Estimates, from a fitted model

# ML-estimated energy gap [electron volts]; ML-estimated heat of formation [eV per atom]; ML-estimated rigidity modulus [GPa]; ML-estimated Young modulus [gigapascals]; ML-estimated atomic volume [Å³ per atom]
SiSnSe3: 1.9 -0.50 13.5 33 26.4
In0.75Ga0.25As0.6Sb0.4: 0.30 -0.23 28.1 69 28.9
Cd3N2: 0.41 0.25 41.5 110 15.48
Cs13Mn2BiS10: 2.0 -1.25 7.9 21 37.4
CuSbSrS2.83Te0.17: 1.6 -1.00 22.2 55 23.2
In0.8Cu1.2Se2.05: 0.9 -0.46 20.1 53 23.4
MgFeMn0.75Ge1.25O6: 2.0 -2.19 70 180 10.78
TmFeS3: 0.77 -1.44 36.3 90 19.20